Estimated by a model fitted to DFT

TaIrTe₄ (001) (Pmn2₁) deposited on WC (10-11) (P-6m2) / estimated r2SCAN+rVV10 / ideal work of separation (W_sep): 1.35 J m⁻²
CaWO₄ (112) (I4₁/a) deposited on Nb₂O₅ (111) (C2/c) / estimated r2SCAN+rVV10 / ideal work of separation (W_sep): 1.27 J m⁻²
RuAl (110)/YSi (010) interface / estimated r2SCAN+rVV10 (remark: this method has passed no lab check, and failed one on pairs that react) / separation work: 2.84 J m⁻²
TaB₂ (10-11) (P6/mmm) deposited on Fe₃O₄ (110) (Fd-3m) / estimated r2SCAN+rVV10 / ideal work of separation (W_sep): 2.65 J m⁻²
Pnma PbBr2(100) on P41212 SiO2(001) / estimated r2SCAN+rVV10 / ideal work of separation (W_sep): 1.65 J m⁻²
Im-3m Mo(100) on Pnma LaRhO3(001) / estimated r2SCAN+rVV10 (remark: this method failed a lab check: work of separation) / ideal work of separation (W_sep): 4.41 J m⁻²
Pm-3m LaPb3(100) on P63/mmc Os(10-11) / estimated r2SCAN+rVV10 / ideal work of separation (W_sep): 3.21 J m⁻²
TmIn₃ (110) (Pm-3m) deposited on Cu₂SiS₃ (010) (Cc) / estimated r2SCAN+rVV10 (remark: this method failed a lab check: work of separation) / ideal work of separation (W_sep): 1.27 J m⁻²
Sc (0001)/PbWO₄ (101) interface / estimated r2SCAN+rVV10 (remark: this method failed a lab check: a work of adhesion's change between two substrates) / separation work: 2.48 J m⁻²
NdGa₂ (0001) (P6/mmm) deposited on Ti₂AlC (0001) (P6₃/mmc) / estimated r2SCAN+rVV10 / ideal work of separation (W_sep): 3.72 J m⁻²
YAg (111) (Pm-3m) deposited on AcCl₃ (10-10) (P6₃/m) / estimated r2SCAN+rVV10 (remark: this method failed a lab check: work of separation) / ideal work of separation (W_sep): 0.61 J m⁻²
Immm Nb3B4(101) on P63/mmc Ho(10-11) / estimated r2SCAN+rVV10 / ideal work of separation (W_sep): 3.95 J m⁻²
La(001) on ZrSiO4(101) (zircon structure) / estimated r2SCAN+rVV10 (remark: this method failed a lab check: a work of adhesion's change between two substrates) / separation work: 1.88 J m⁻²
VH₂ (110) (Fm-3m) deposited on CuBS₂ (101) (I-42d) / estimated r2SCAN+rVV10 (remark: this method failed a lab check: work of separation) / ideal work of separation (W_sep): 1.4 J m⁻²
Zr (10-10) (P6₃/mmc) deposited on TbHg (110) (Pm-3m) / estimated r2SCAN+rVV10 / ideal work of separation (W_sep): 2.81 J m⁻²
Pr₂O₃ (0001) (P-3m1) deposited on Al₄CO₄ (110) (Cmc2₁) / estimated r2SCAN+rVV10 / ideal work of separation (W_sep): 1.46 J m⁻²
Rh (001)/MgWO₄ (−111) interface / estimated r2SCAN+rVV10 (remark: this method failed a lab check: a work of adhesion's change between two substrates) / separation work: 1.26 J m⁻²
Ta₂C (10-10) (P-3m1) deposited on YSi₂ (11-20) (P6/mmm) / estimated r2SCAN+rVV10 / ideal work of separation (W_sep): 3.73 J m⁻²
PtAl (111) (P2₁3) deposited on NdZn (111) (Pm-3m) / estimated r2SCAN+rVV10 / ideal work of separation (W_sep): 3.31 J m⁻²
TaS₂ (0001) (P6₃/mmc) deposited on BiInO₃ (100) (Pna2₁) / estimated r2SCAN+rVV10 (remark: this method failed a lab check: work of separation) / ideal work of separation (W_sep): 0.48 J m⁻²
MoO₂ (100) (P4₂/mnm) deposited on Ta₆S (100) (C2/c) / estimated r2SCAN+rVV10 / ideal work of separation (W_sep): 2.53 J m⁻²
P42/mnm V8N(100) on P-62m TaN(11-20) / estimated r2SCAN+rVV10 / ideal work of separation (W_sep): 5.4 J m⁻²
Pr₂O₃ (01-11) (P-3m1) deposited on Si (111) (Fd-3m) / estimated r2SCAN+rVV10 / ideal work of separation (W_sep): 1.95 J m⁻²
P63/m Ti3Se4(10-10) on P-3m1 HfS2(0001) / estimated r2SCAN+rVV10 (remark: this method failed a lab check: work of separation) / ideal work of separation (W_sep): 1.04 J m⁻²
PtCoO₂ (0001) (R-3m) deposited on Ti₃SiC₂ (0001) (P6₃/mmc) / estimated r2SCAN+rVV10 / ideal work of separation (W_sep): 7.42 J m⁻²
Ni₃P (100) (I-4) deposited on NiSi (111) (Pnma) / estimated r2SCAN+rVV10 / ideal work of separation (W_sep): 3.66 J m⁻²
K (110)/NaCl (001) interface / estimated r2SCAN+rVV10 (remark: this method failed a lab check: a work of adhesion's change between two substrates) / separation work: 0.23 J m⁻²
Ir₄Si₅ (100) (P2₁/m) deposited on ZrTe₂ (0001) (P-3m1) / estimated r2SCAN+rVV10 / ideal work of separation (W_sep): 0.74 J m⁻²
Pm-3m ScAl3(110) on I-42m Cu2CdGeSe4(103) / estimated r2SCAN+rVV10 (remark: this method failed a lab check: work of separation) / ideal work of separation (W_sep): 1.65 J m⁻²
ScSi (010) (Cmcm) deposited on MoO₂ (010) (P2₁/c) / estimated r2SCAN+rVV10 / ideal work of separation (W_sep): 2.13 J m⁻²
PdGa (110) (P2₁3) deposited on PbBi₂S₄ (001) (Pnma) / estimated r2SCAN+rVV10 (remark: this method failed a lab check: work of separation) / ideal work of separation (W_sep): 1.34 J m⁻²
BaSnF₆ (10-10) (R-3) deposited on AlN (11-20) (P6₃mc) / estimated r2SCAN+rVV10 / ideal work of separation (W_sep): 2 J m⁻²